Estimates from a network trained on simulations for known or invented materials (not simulated directly)

According to ML-r²SCAN, Li in the Mo matrix (T = 850 K) has a Gibbs free energy of grain boundary segregation of -0.56 eV.